Rough figures, taken from calculations and perturbed at random

Q: What does approximate HSE06 give for F on O's site next to Sr on Hf's site in ferroelectric orthorhombic HfO2?
A: The binding energy, neutral complex from neutral partners is 4.89 eV.